Estimated by a model fitted to DFT

We ran estimated r2SCAN+rVV10 on P$\bar{6}$m2 TaN(10$\bar{1}$0) on P6$_3$/mmc Zr(10$\bar{1}$0) and found that its W$_{sep}$ is 3.56 J m⁻². When P6/mmm BaAg5(11-21) on R3m NiS(10-11) is calculated with estimated r2SCAN+rVV10, the W$_{sep}$ is 1.51 J m⁻². When P6$_3$/mmc Zr(0001) on P4/mmm CuAu(101) is calculated with estimated r2SCAN+rVV10, the W$_{sep}$ is 3.68 J m⁻². When F$\bar{4}$3m AlSb(110) on Fm$\bar{3}$m BaF$_2$(110) is calculated with estimated r2SCAN+rVV10, the W$_{sep}$ is 0.95 J m⁻². When P63/mcm Y5Si3(0001) on P63/mmc Nb2AlC(0001) is calculated with estimated r2SCAN+rVV10, the W$_{sep}$ is 3.71 J m⁻². We ran estimated r2SCAN+rVV10 on Pa$\bar{3}$ PdAs$_2$(111) on P6$_3$/mmc Os(0001) and found that its W$_{sep}$ is 3.37 J m⁻². When R3m NiS(02$\bar{2}$1) on Fd$\bar{3}$m Ge(111) is calculated with estimated r2SCAN+rVV10 (remark: this method failed a lab check: work of separation), the W$_{sep}$ is 1.42 J m⁻². We ran estimated r2SCAN+rVV10 on Fdd2 Y3Ge5(011) on Pm-3m NbRh3(110) and found that its W$_{sep}$ is 4.28 J m⁻². When Fd$\bar{3}$m MgRh$_2$O$_4$(100) on Fd$\bar{3}$m ZnRh$_2$O$_4$(100) is calculated with estimated r2SCAN+rVV10, the W$_{sep}$ is 4.63 J m⁻². We ran estimated r2SCAN+rVV10 on Pm$\bar{3}$m YPt$_3$(100) on Pm$\bar{3}$m LaPd$_3$(100) and found that its W$_{sep}$ is 4.16 J m⁻². We ran estimated r2SCAN+rVV10 on Li(110) on Mo-ended Mo3Si(001) (A15 structure) (remark: this method has passed no lab check, and failed one on pairs that react) and found that its W$_{sep}$ is 2.12 J m⁻². We ran estimated r2SCAN+rVV10 on R$\bar{3}$m SrSn$_2$As$_2$(0001) on Pm$\bar{3}$n Nb$_3$Pt(111) and found that its W$_{sep}$ is 2.51 J m⁻².